Surrogate-model predictions

Formula	Symmetry	System	Method	Remark	Result
ZB GaAs	-	B in place of one Ga atom paired with C at a Ga site	surrogate HSE06	-	binding energy, neutral complex from neutral partners 0 eV
zinc-blende InP	-	Mg on the In sublattice next to the Cl interstitial	ML-predicted HSE06	shallow levels aren't counted	ε(0/-2) above the valence band maximum 1.24 eV
SiGe, ordered as zinc blende (the real alloy is random)	-	nearest-neighbour configuration of Ga substituting for Ge and a single N atom replacing Ge	estimated HSE06	-	binding energy (positive if they attract) (Fermi level at the valence band's top) 0.5 eV
β-Si3N4	-	Zn interstitial carrying total charge +2	ML-HSE06	-	kinetic barrier to long-range diffusion 0.07 eV
C	Fd-3m	migration of interstitial Mn, diamond-cubic, charge +2	ML-r2SCAN	-	migration barrier 2.04 eV
β-Ga2O3	-	complex of a Li atom occupying a Ga site and an O atom at an interstitial site	estimated HSE06	shallow levels aren't counted	+2/+1 charge-state transition energy above the VBM 0.85 eV
2H-MoS2	P63/mmc	Si_Mo-V_Mo pair	ML-HSE06	shallow levels aren't counted	-2/-3 transition level relative to the CBM (downward) 0.19 eV
monoclinic ZrO2	-	C_O substitutional defect and the Zr vacancy side by side	estimated HSE06	-	charge-conserving binding energy for C_O(-2) + v_Zr(-4) → C_O–v_Zr(-6) -1.48 eV
baddeleyite-type HfO2	-	nearest-neighbor pair of an extra, interstitial H atom and interstitial Cu	ML-estimated HSE06	-	binding energy (attraction positive) for Cu_i(-1) + H_i(-1) → Cu_i–H_i(-2) 0.15 eV
wurtzite GaN	-	nearest-neighbor pair of a Na_Ga substitution and a Ge atom occupying a Ga site	surrogate HSE06	shallow levels aren't counted	transition level above valence band (0/-1) 0.76 eV
rock-salt TaC	-	Au_Ta–V_Ta complex	estimated r2SCAN	-	energy barrier for diffusion (excluding formation) 4.63 eV
alpha-quartz GeO2	P3121	first-neighbour pair formed by the Hf-on-Ge substitution and one S atom in place of a host O atom	ML-predicted HSE06	-	binding energy in the neutral charge state -0.24 eV
4H-SiC	-	nearest-neighbour configuration of one As atom in place of a host C atom and As substituting for Si	ML-HSE06	-	binding energy (positive if they attract) (As_C(+1) + As_Si(+1) + e⁻ → As_C–As_Si(+1)) -0.01 eV
α-Al2O3	R-3c	complex of a vanadium interstitial and Cl replacing O	ML-estimated DFT-HSE06	-	binding energy (positive if they attract) (Fermi level at the valence band's top) -0.98 eV
diamond cubic Si	Fd-3m	one Co atom in an interstitial position with one Cr atom in an interstitial position as its nearest neighbour	ML-HSE06	-	charge-neutral pair binding energy 0.58 eV
HfZrO4	Pc	Sr on the Zr site beside an As_Hf substitution, an ordered alloy	ML-estimated HSE06	shallow levels aren't counted	thermodynamic -1/-3 level above the valence band 3.8 eV